According to an ML model of the study of a defect (r²SCAN, against HSE06's band edges), the point defect I_i in C2S (Ca2SiO4) [I4/mmm] (remark: further charges may be stable) has a formation energy of the defect with the Fermi level at mid-gap, under growth conditions that favour it of 8.66 eV.
At the ML-r²SCAN+rVV10 level, the (0001) surface of K3Cr2O7Br [P63/mmc] shows an ionization potential (IP) of 6.01 eV.
At the ML-r²SCAN+rVV10 with HSE06 band edges level, Nd2O3(01-11) on a Mg2Ge(110) substrate (remark: 4f levels left out) shows a valence band offset (film relative to the substrate) of -3.74 eV.
According to ML-r²SCAN+rVV10 with HSE06 band edges, monolayer PdSe2 on VTe2 (remark: this method failed a lab check) has an Ec − EF at the interface of 1.18 eV.
At the ML-DFT (r2SCAN) level, FeCu7 [Fm-3m] shows a mean linear CTE at room temperature of 14.6 ppm/K.
According to ML-DFT (r2SCAN), Nd2CuIrO6 [P21/c] has an electron effective mass of 3.5 m_e.
At the ML-hybrid DFT (HSE06) level, Al on Zn's site in ZnS [R3m] (remark: further charges may be stable) shows a (1+/0) charge transition level above the VBM of 3.45 eV.
According to ML-hybrid DFT (HSE06), CuUO3Cl [Imma] has an estimated electronic band gap of 2.17 eV.
At the ML-DFT (r2SCAN) level, the (110) surface of BaSrC2N4 [P4bm] shows an E_surf of 0.54 J m-2.
At the ML-DFT (r2SCAN) level, MgAg4Zn8 [Pmm2] shows an estimated electronic band gap of 0.00 eV.
At the ML-DFT (r2SCAN) level, the (130) surface of Ba2HfOS3 [Cmcm] (from the bulk band edges) shows an ionization potential (IP) of 4.69 eV.
At the ML model of a dielectric-dependent hybrid + SOC level, the Ba0.5Pb0.5SnO3/PbSnO3 interface, coherently strained to (001)-oriented BiScO3 (remark: this method failed a lab check) shows a valence band offset (first layer relative to the second layer) of -0.48 eV.
At the ML-DFT (r2SCAN) level, the (01-18) surface of Gd2Co8BP [R-3m] shows an E_surf of 1.92 J m-2.
At the ML-DFT (r2SCAN) level, ZrNbGa4 [Pmc21] shows an unscreened plasma frequency of 3.39 eV.
According to ML-DFT (r2SCAN), CaCoGe [P4/nmm] has a bulk resistivity at room temperature of 27.8 μΩ-cm.
According to ML-r²SCAN+rVV10, the Pb(100)/ML Bi2Se3 junction has an ideal work of separation (unrelaxed) of 0.41 J m-2.
At the ML-DFT (PBEsol) level, La6Mg2In4Ag3Sn9 [R3m] shows a bulk modulus B0 of 59 GPa.
According to ML-DFT (r2SCAN), the point defect V_Ta^{0} in Ta13CoSi10 [Cmmm] (under tantalum-rich conditions) has an E_form of 1.48 eV.
According to an ML model of a dielectric-dependent hybrid + SOC, PbZr0.75Sn0.25O3/PbZrO3 on La0.5Y0.5ScO3(001) (remark: this method failed a lab check) has a valence band offset (first layer relative to the second layer) of -0.10 eV.
At the ML-r²SCAN+rVV10 level, amorphous B0.58Na0.42O1.08 (remark: a learned potential made the glass) shows a ΔE_form of -2.43 eV/atom.
According to ML-DFT (r2SCAN), C8H20BNaO4 [P21212] has an electronic part of the relative permittivity (εel) of 2.17.
According to ML-DFT (r2SCAN), amorphous Mg37Sb34La29 oxynitride with 26% N (remark: a learned potential made the glass) has an estimated Eg including tail states of 2.49 eV.
According to ML-r²SCAN+rVV10 with HSE06 band edges, I-4 ZnAl2Te4(100) on Pbam Bi2Al4O9(001) has a valence band offset (film relative to the substrate) of -0.05 eV.
At the ML-r²SCAN+rVV10 level, amorphous SiZnOxNy (Si:Zn = 82:18, O:N = 79:21) (remark: a learned potential made the glass) shows a Young's modulus of 92 GPa.